| Formula | Space group | Functional | Result |
|---|---|---|---|
| TbCuS2 | P21/c | ML-r2SCAN+rVV10 | K0 90 GPa |
| YZr4N4 | P63/mmc | ML-r2SCAN meta-GGA | estimated energy gap 0.00 eV |
| tetragonal Y₄N₅ | I4/m | ML-r2SCAN meta-GGA | electrical resistivity at 300 K 102 μΩ cm |
| YScRuPd | F-43m | ML-r2SCAN meta-GGA | estimated energy gap 0.00 eV |
| amorphous Ga75La25 oxynitride with 20% N | - | an ML model of a learned potential | density (d) 4.95 g/cm3 |
| orthorhombic Na₂CuScF₇ | Pnma | ML-r2SCAN meta-GGA | static dielectric constant 8.2 |
| BaSc2Fe2O7 | P42/mnm | ML-r2SCAN+U | estimated energy gap 2.79 eV |
| triclinic NaSrP₃O₉ | P-1 | ML-HSE06 hybrid DFT | estimated energy gap 7.47 eV |